Crystal & Symmetry & Case & Method & Lattice thermal conductivity κ_L for 100 nm grains [W m-1 K-1] \\
\hline
F1 Ir1 O4 V1 & C2/c, no. 15 & 300 K & ML-r2SCAN+U & 7 \\
In2 P6 Sr5 & R3, no. 146 & 300 K & ML-r²SCAN & 1.4 \\
Na6 O6 Rb1 Ta1 & R-3m, no. 166 & 300 K & ML-r²SCAN & 2.8 \\
Mn4 Nd8 O21 Sr5 & I4/m, no. 87 & 300 K & ML-r2SCAN+U & 1.1 \\
Ge4 Mn1 Se8 & Pbcn, no. 60 & 300 K & ML-r²SCAN & 1.2 \\
Ga3 O7 Sm1 Sr1 & Cmm2, no. 35 & 300 K & ML-r2SCAN+U & 1.2 \\
Hf2 Se3 Te1 & P-3m1, no. 164 & 300 K & ML-r2SCAN+rVV10 & 3.2 \\
Cu2 In1 O6 W1 & P1, no. 1 & 300 K & ML-r2SCAN+U & 2.3 \\
F6 Pd1 Sn1 & R-3, no. 148 & 300 K & ML-r²SCAN & 3.9 \\
B2 O6 Ra2 Sr1 & C2/m, no. 12 & 300 K & ML-r2SCAN+U & 1.4 \\
H1 Li1 Nd2 O3 & Immm, no. 71 & 300 K & ML-r²SCAN & 3.6 \\
ZnIn2Te2Se2 & P1 & at 300 K & ML-r2SCAN+rVV10 & 2.4 \\